According to ML-r²SCAN+rVV10, TmN(100) [Fm3̄m] covered by TiC(100) [Fm3̄m], fit 2 (remark: this method failed a lab check) has a W_sep of 1.13 J/m^2.
According to ML-r²SCAN+rVV10, LaZn(111) [Pm3̄m] covered by CaAg(010) [Cmcm] (remark: this method failed a lab check) has a W_sep of 1.52 J/m^2.
According to ML-DFT-r2SCAN, MnCo(112) surface in P4/mmm, no. 123 has a γ_surf of 2.38 J/m^2.
At the ML-PBE0 level, Sr3GePt2O9 in I-42m shows a static dielectric constant ε_0 of 17.9.
At the ML-r²SCAN with HSE06 band edges level, a substitutional O impurity at the N site (ON) in SrTiN₂ in P4/nmm, no. 129 (remark: further charges may be stable) shows an ε(0/+) − E_v of 1.98 eV.
According to ML-DFT-r2SCAN, the (111) surface of YbRb in Pm-3m has a WF of 2.23 eV.
According to ML-RPBE, the (001) surface of GdRh4P3 in P4/mmm has an E_ad of N using RPBE of -0.42 eV.
According to ML-DFT-r2SCAN, K3InBr4 in I4/mmm has a G-modulus of 7.4 GPa.
At the ML-DFT-r2SCAN level, MgNb2Ni9 in P4/mmm shows an intraband plasma frequency of 2.03 eV.
According to ML-DFT-r2SCAN, YPb2 on 6H-SiC(000-1) has an energy per unit interface area of 1.42 J/m^2.
According to ML-DFT-r2SCAN, the Ni_Y–Y_Ni double antisite in MgCu2-type YNi₂ (charge: 0) has a ΔE for site exchange of a nearby atom pair of 2.51 eV.
According to ML-r²SCAN+rVV10, Si(110) [Fd3̄m] covered by PtO₂(110) [Pnnm] (remark: this method failed a lab check) has a W_sep of 4.18 J/m^2.
According to ML-DFT-r2SCAN, the (130) surface of Sc3HgN in Cmcm has a γ_surf of 1.32 J/m^2.
At the ML-r²SCAN+rVV10 with HSE06 band edges level, V₃B₄(001) [Immm] on top of NdRhO₃(100) [Pnma] (remark: this method failed a lab check; 4f levels left out) shows an electron barrier height of 0.84 eV.
According to ML-r²SCAN+rVV10, Ba₂Si₄SnP₈Os₂ in Pc, no. 7 has an isotopically pure average lattice thermal conductivity at 300 K (r2SCAN, BTE) of 3.9 W/(m K).
According to ML-r²SCAN+rVV10, CsTe2S4 in P1 has a hole effective mass m_h* of 1.37 m_e.